{"compound": "Br4F4InRb7", "space_group": "R3m, #160", "method": "ML-HSE06", "high-frequency dielectric constant ε∞": 2.5}
{"compound": "NaAl5Pt2O12", "space_group": "Pbam", "method": "ML-r2SCANh", "high-frequency dielectric constant ε∞": 3.9}
{"compound": "strontium molybdate (SrMoO4)", "space_group": "P2_1, #4", "method": "ML-HSE06, on the structure from r2SCAN", "electronic contribution to the relative permittivity at the HSE06 level": 3.2}
{"compound": "BeCdSnTe4", "space_group": "Aem2", "method": "ML-r2SCAN", "high-frequency dielectric constant ε∞ (r2SCAN)": 9}
{"compound": "antimony(V) sulfide (Sb2S5)", "space_group": "C2/m, #12", "method": "ML-HSE06", "high-frequency dielectric constant ε∞": 7.5}
{"compound": "O5Si2Sr", "space_group": "Cmce, #64", "method": "ML-HSE06", "high-frequency dielectric constant ε∞": 3.1}
{"compound": "GaO3Rh", "space_group": "C2/m, #12", "method": "ML-r2SCAN", "high-frequency dielectric constant ε∞ (r2SCAN)": 5.9}
{"compound": "CdF8HfNa2", "space_group": "P2_1/c, #14", "method": "ML-r2SCAN", "high-frequency dielectric constant ε∞": 2.2}
{"compound": "TlCu(SeO4)(OH)", "space_group": "P21/m", "method": "ML-r2SCAN+rVV10 and HSE06", "high-frequency dielectric constant ε∞": 3.5}
{"compound": "Ca6Zn3FeP10", "space_group": "C2/c", "method": "ML-r2SCAN", "high-frequency dielectric constant ε∞ (r2SCAN)": 12}
{"compound": "Mg3O8Ta2", "space_group": "Cmce, #64", "method": "ML-r2SCAN", "high-frequency dielectric constant ε∞": 3.2}
{"compound": "CdHfS3", "space_group": "R-3c, #167", "method": "ML-HSE06", "high-frequency dielectric constant ε∞": 7.5}
{"compound": "Ba2SeO4", "space_group": "P21/c", "method": "ML-HSE06", "high-frequency dielectric constant ε∞": 3.2}
{"compound": "LiMg7N7OSr4", "space_group": "P3m1, #156", "method": "ML-r2SCAN", "high-frequency dielectric constant ε∞": 5.1}
{"compound": "holmium(III) sulfide (Ho2S3)", "space_group": "P2_1/m, #11", "method": "ML-r2SCAN and r2SCAN+rVV10", "high-frequency dielectric constant ε∞": 6.2}
{"compound": "HfO4Sr2", "space_group": "R32, #155", "method": "ML-HSE06", "high-frequency dielectric constant ε∞": 3.5}